Estimates for ideal, clean interfaces

## tetragonal Ti4O5 (001) on cubic LaCd (111)
estimated r2SCAN+rVV10 results
ideal work of separation: 1.74 J/m2

## cubic Nb3Sn (100) on Mn5Si3-type Ti5Si3 (10-10)
estimated r2SCAN+rVV10 results
ideal work of separation: 3.87 J/m2

## cubic Mo3Ge (111) on full-Heusler Co2FeSi (111)
estimated r2SCAN+rVV10 results
ideal work of separation: 6.11 J/m2

## I-4 ZnAl2Se4(100) on I-42m Cu2HgGeS4(001)
estimated r2SCAN+rVV10 results
ideal work of separation: 0.28 J/m2

## Pm-3m CsHgF3(110) on I4/mmm Rb2CaH4(001)
estimated r2SCAN+rVV10 results
ideal work of separation: 0.33 J/m2

## trigonal SrMg2N2 (0001) on monoclinic Sc2Si2O7 (110)
estimated r2SCAN+rVV10 results
ideal work of separation: 0.99 J/m2

## cubic ZnS (100) on orthorhombic SrSnO3 (010)
estimated r2SCAN+rVV10 results
ideal work of separation: 1.09 J/m2

## R-3m B6As(10-11) on P3121 Te(10-10)
estimated r2SCAN+rVV10 results
ideal work of separation: 1.71 J/m2

## hexagonal WB2 (0001) on 3C-Ag (110)
estimated r2SCAN+rVV10 results
ideal work of separation: 2.81 J/m2

## LaAlO3 (10−14)–Sc (0001) interface
estimated r2SCAN+rVV10 results
remark: this method failed a lab check: a work of adhesion's change between two substrates
ideal work of separation: 2.56 J/m2

## tetragonal Pd4Se (100) on orthorhombic Sc2Se3 (001)
estimated r2SCAN+rVV10 results
remark: this method failed a lab check: work of separation
ideal work of separation: 1.67 J/m2

## rhombohedral Ga2O3 (01-12) on orthorhombic AlGaN2 (100) [wurtzite (11-20)]
estimated r2SCAN+rVV10 results
ideal work of separation: 3.64 J/m2

## tetragonal CuAl2 (110) on face-centered cubic Th (111)
estimated r2SCAN+rVV10 results
ideal work of separation: 2.71 J/m2

## B2 ThTe (110) on cubic ZrN (100)
estimated r2SCAN+rVV10 results
ideal work of separation: 1.41 J/m2

## B2 TmTl (110) on orthorhombic Hf3AlN (010)
estimated r2SCAN+rVV10 results
ideal work of separation: 2.92 J/m2

## Mo2N (100)–Cd (0001) interface
estimated r2SCAN+rVV10 results
remark: this method has passed no lab check, and failed one on pairs that react
ideal work of separation: 1.84 J/m2

## CaCu5-type YCo5 (0001) on rhombohedral NaNO3 (0001)
estimated r2SCAN+rVV10 results
remark: this method failed a lab check: work of separation
ideal work of separation: 1.87 J/m2

## cubic VH2 (111) on cubic ZrB12 (111)
estimated r2SCAN+rVV10 results
ideal work of separation: 4.76 J/m2

## WC-terminated W2C (110)–CoAl (110) interface
estimated r2SCAN+rVV10 results
remark: this method has passed no lab check, and failed one on pairs that react
ideal work of separation: 3.8 J/m2

## face-centered cubic Al (111) on cubic HfC (100)
estimated r2SCAN+rVV10 results
ideal work of separation: 2.26 J/m2

## rhombohedral KHoS2 (0001) on trigonal La2O3 (0001)
estimated r2SCAN+rVV10 results
ideal work of separation: 0.28 J/m2

## TiSi2 (111) (Fddd) on tetragonal HfH2 (101)
estimated r2SCAN+rVV10 results
ideal work of separation: 2.26 J/m2

## body-centered cubic Ag3PO4 (110) on sulvanite-type Cu3TaTe4 (110)
estimated r2SCAN+rVV10 results
ideal work of separation: 1.02 J/m2

## Fm-3m LaSb(100) on Cmcm NiB(010)
estimated r2SCAN+rVV10 results
ideal work of separation: 1.74 J/m2

## hexagonal Co (10-11) on monoclinic In2Ge2O7 (010)
estimated r2SCAN+rVV10 results
remark: this method failed a lab check: work of separation
ideal work of separation: 1.84 J/m2

## MgCu2-type HfMo2 (110) on cubic CdTe (110)
estimated r2SCAN+rVV10 results
remark: this method failed a lab check: work of separation
ideal work of separation: 2.19 J/m2

## R-3m Bi4Se3(0001) on P-3m1 PtSe2(0001)
estimated r2SCAN+rVV10 results
ideal work of separation: 0.39 J/m2

## hexagonal BaAgP (11-20) on hexagonal Si3N4 (10-10)
estimated r2SCAN+rVV10 results
ideal work of separation: 1.94 J/m2

## H-phase Ti2AlN (0001) on orthorhombic AgCuS (001)
estimated r2SCAN+rVV10 results
remark: this method failed a lab check: work of separation
ideal work of separation: 3.71 J/m2

## rhombohedral NaScO2 (0001) on cubic GaP (100)
estimated r2SCAN+rVV10 results
ideal work of separation: 0.75 J/m2

## rhombohedral Ni3C (10-14) on hexagonal MoP (0001)
estimated r2SCAN+rVV10 results
ideal work of separation: 4.78 J/m2

## cubic Sr3SnO (100) on cubic Laves phase NdMg2 (111)
estimated r2SCAN+rVV10 results
ideal work of separation: 1.42 J/m2